Calculated results with some random noise added

Compound & Symmetry & System & Theory & Activation energy for migration (in all three dimensions) [eV] \\
\hline
BN & F-43m & O atom at an interstitial site carrying total charge 0, zinc-blende & approximate r2SCAN & 2.15 \\